Source of all values: a machine-learned model estimating the named method's output, not calculations or measurements. Some random noise has been added.

The short answer is that the ML-predicted HSE06 hybrid DFT binding energy Eb (isolated defects minus complex) for neutral pair from neutral constituents for Cu on Ge's site next to interstitial Pt in zinc-blende SiGe (F-43m, an ordered alloy) is 1.3 eV.
Checked the ML-predicted HSE06 hybrid DFT pair binding energy (energy released on pairing) for neutral defects for the complex formed by a substitutional sulfur impurity at the oxygen site and a substitutional bromine impurity at the oxygen site in rutile SnO2 (P4_2/mnm) and got 0.09 eV.
We report the ML-predicted r²SCAN+rVV10 relaxed work of separation (impurity left on the energetically preferred surface) for the interface between Ni(001) and β-gallia-structured Ga2O3(010) containing a sheet density of 1.2e15 nitrogen atoms per cm² (remark: this method failed a lab check: a work of adhesion's change between two substrates) as about 0.5 J m-2.
In the ML-predicted HSE06 hybrid DFT description of As on O's site next to interstitial Cu in α-quartz SiO2 (P3221), the binding energy (positive if they attract) (between neutral defects) is 4.24 eV.
ML-predicted HSE06 hybrid DFT puts the capture energy (drop in energy on adding one neutral interstitial to the neutral cluster) for the defect in Ge made by adding the B_i defect to a vacancy with two Bi on neighbouring lattice sites at 3.8 eV.
Here the association energy (energy cost of separating the pair) for neutral defects for the Li_Si–Fe_i pair in Si-I is given by ML-predicted HSE06 hybrid DFT as 2.4 eV.
The work of separation (relaxed, with the impurity staying on whichever surface gives the lower energy) for Cu(111) in contact with NaTaO3(010) across an interface containing carbon impurities at 5.6e14 cm⁻² (remark: not checked against measurements), according to ML-predicted r2SCAN meta-GGA, is 0.03 J m-2.
Within the ML-predicted HSE06 hybrid DFT approximation, the Eb (neutral pair from neutral constituents, positive if bound) for the Vac_Ge–Ca_Ge center in α-germanium takes the value 2.5 eV.
Using ML-predicted HSE06 hybrid DFT, we find that the complex binding energy (neutral defects, positive means attraction) for Ni on In's site next to interstitial Ti in CuAu-I ordered InGaAs2 (P-4m2, an ordered alloy) is 1.7 eV.
The ML-predicted r2SCAN meta-GGA functional places the segregation energy per dopant atom for an extra vanadium atom between lattice sites at the buried interface of a-Al0.7Ca0.3O1.35-covered SiGe3(001) (remark: an idealized interface; a learned potential made the glass) at -3.1 eV.
Turning to interstitial Mo next to interstitial Mo in monoclinic ZrO2 (P21/c), the ML-predicted HSE06 hybrid DFT binding energy (positive if they attract) (between neutral defects) amounts to 0.9 eV.
System: the cobalt adatom and one silver atom adsorbed on the sheet on neighbouring sites in ML WS2; functional: ML-predicted HSE06 hybrid DFT; neutral complex binding energy: about 1.41 eV.
At the ML-predicted r2SCAN meta-GGA level, the work of separation for the Mo(110)/Hf-terminated SrHfO3(101) junction incorporating 12.1 atoms of carbon per square nanometre (remark: not checked against measurements) is 0.29 J m-2.
Result for an overlayer of RuAl(110) on W2C(101) with 8.2 magnesium atoms per square nanometre at the buried interface (remark: not checked against measurements), ML-predicted r2SCAN meta-GGA level, work of separation (relaxed separated slabs minus the joined interface, per unit area, with the impurity on its preferred side): about 2.02 J m-2.
